Machine-learning estimates, not calculations

Formula & Functional & Remark & Result \\
\hline
Cmcm VB(010) on C2/m Nb6C5(11-1) & ML-estimated r2SCAN+rVV10 & - & work of interfacial separation 4.6 J/m² \\
Fm-3m Pt(110) on P4/nmm BiOBr(001) & ML-estimated r2SCAN+rVV10 & this method failed a lab check: work of separation & work of interfacial separation 0.7 J/m² \\
scandium nitride (100) covered by iridium monosilicide (101) & ML-estimated r2SCAN+rVV10 & this method failed a lab check: work of separation & work of interfacial separation 2.1 J/m² \\
FeCo(110) covered by AuSn$_4$(110) & ML-estimated r2SCAN+rVV10 & - & work of interfacial separation 2.7 J/m² \\
silica(101) (P4$_1$2$_1$2) covered by arsenic(0001) & ML-estimated r2SCAN+rVV10 & this method failed a lab check: work of separation & work of interfacial separation 1.2 J/m² \\
ErMg(100) covered by SrMg(100) & ML-estimated r2SCAN+rVV10 & - & work of interfacial separation 1.7 J/m² \\
cobalt chromite (100) covered by lead(110) & ML-estimated r2SCAN+rVV10 & this method failed a lab check: work of separation & work of interfacial separation 1.4 J/m² \\
Re(0001) on ZrO2(210) (polar orthorhombic hafnia structure) & ML-estimated r2SCAN+rVV10 & this method failed a lab check: a work of adhesion's change between two substrates & work of separation (WoS) 1.8 J/m² \\